Machine-learning estimates, not calculations

monoclinic HfO₂ in P2₁/c, O-site Si complexed with the N interstitial; estimated DFT-HSE06 (remark: shallow levels aren't counted); transition level above valence band (+5/+3): 1.8 eV
bixbyite Y₂O₃, Y-site Sb complexed with Y-site Zn; ML-DFT-HSE06 (remark: shallow levels aren't counted); transition level above valence band (+3/+2): 0.37 eV
zinc-blende ZnS in F4̄3m, Zn-site Ag complexed with Zn-site Mn; ML-predicted DFT-HSE06 (remark: shallow levels aren't counted); transition level above valence band (0/-1): 1.06 eV
rutile SnO₂, Sn-site Be complexed with O-site F; ML-estimated DFT-HSE06 (remark: shallow levels aren't counted); transition level above valence band (+2/+1): 0.11 eV